Estimates, from a fitted model

# ML-estimated hardness [GPa]; ML-estimated heat of formation [eV/atom]; ML-estimated thermal conductivity κ [W/mK]; ML-estimated temperature of fusion [K]; ML-estimated elastic modulus [GPa]
Sc3Tl5Fe3P6S22, 1.97, -0.8, 1.06, 1098, 40
TiCrAl4, 5.6, -0.30, 10.1, 1570, 200
DyMoPdY, 2.81, -0.39, 24.8, 1436, 90
LuGa10Os2, 4.99, -0.34, 7.8, 1260, 150
tetragonal La2ReO5 (#85), 8.0, -3.1, 2.95, 2200, 160
Co0.26MnGa2.74, 5.9, -0.21, 11.7, 1049, 160
Sb1.92P0.08S3, 0.87, -0.28, 1.05, 794, 36
I4/mmm BaCu2Ge2, 3.54, -0.38, 31.7, 1283, 100
Fe2MoP4, 10.1, -0.51, 9.6, 1556, 300
Pnma SmGaO3, 9.8, -3.1, 6.0, 2017, 230
Ti2Sn0.7Al0.3C, 4.07, -0.79, 27.9, 2181, 240
TaFe3O7, 8.2, -2.1, 4.76, 1762, 200
La2Sn2Se7, 2.14, -1.3, 0.72, 1276, 61
Sr2HoNbO6, 7.5, -3.4, 2.40, 2695, 190
SiW, 12.4, -0.24, 28.1, 2453, 370
CaO12, 1.91, -0.41, 1.38, 415, 25
Ta0.3V0.7C, 32.2, -0.62, 28.1, 3204, 480
Pd0.75Ni0.25P2, 9.0, -0.46, 10.6, 1316, 180
MoCoN2, 12.8, -0.29, 32.7, 1724, 330
BaTi4Cu3O12, 9.4, -2.6, 2.91, 1755, 240
As4Sc5, 6.5, -1.4, 2.73, 2171, 130
MnAl0.64Ga0.36Cu2, 3.37, -0.16, 44.7, 1254, 130
Tl4InTe3, 1.14, -0.32, 0.418, 841, 35
P63/mmc YPt0.6Al2.4C3, 9.9, -0.54, 13.1, 2084, 240
P63/mmc Ga0.48Si0.52Ni2.95, 4.22, -0.38, 21.8, 1456, 230
Pd2.96Au0.04Pb, 2.18, -0.30, 2.52, 1370, 140
Na6OBr4, 0.73, -1.7, 1.22, 940, 34
Ge3F, 3.37, -0.70, 15.9, 669, 64
Pm-3m LuFe3B, 8.4, -0.28, 11.4, 1646, 200
Hf2P, 10.5, -1.1, 14.9, 2560, 220
Ga0.94Pb0.06, 2.25, -0.03, 29.8, 436, 60
V3Bi2Sb3O18, 5.5, -1.8, 2.20, 1259, 110